| compound | symmetry | case | method | result |
|---|---|---|---|---|
| RbScAl4CTeS5 | Cm | (111) surface | ML-r²SCAN+rVV10 | γ_surf 0.81 J/m2 |
| SrSnN2 | I41/amd, no. 141 | - | ML-HSE | E_f -0.20 eV/atom |
| Zr3C2Ge2 | P-3m1, no. 164 | - | ML-r²SCAN | estimated electronic band gap 0.00 eV |
| Sr2Zn(BO3)2 | C2/m, no. 12 | - | ML-r²SCAN | CBM effective mass 0.50 m0 |
| BaZrSeO2 | P4/mbm, no. 127 | - | ML-r²SCAN | clamped-ion permittivity ε_∞ computed with the r2SCAN functional 5.90 |
| AuPS3 | P42/mnm | P and S on each other's sites, charge: 0 | ML-r²SCAN | antisite pair formation energy (nearby sites) 3.65 eV |
| Pd2Mg | Pnma, no. 62 | - | ML-r²SCAN | shear modulus of elasticity 47.1 GPa |
| Mg8ZnCd3Se4S8 | P-1 | - | ML-r²SCAN | incompressibility 57 GPa |
| Ca2Co5Si4 | Fmmm, no. 69 | - | ML-r²SCAN | E_f -0.41 eV/atom |
| Pd3Sn on Si(111), with segregated Sn | - | - | ML-r²SCAN | interfacial energy per unit area (γ_int) 0.03 J/m2 |
| Zn5Si3Se4S7(001) surface | P1, no. 1 | - | ML-r²SCAN | E_vac − E_VBM 6.12 eV |
| AuCrGeTe5 | Pm | (011) surface | ML-r²SCAN+rVV10 | γ_surf 0.41 J/m2 |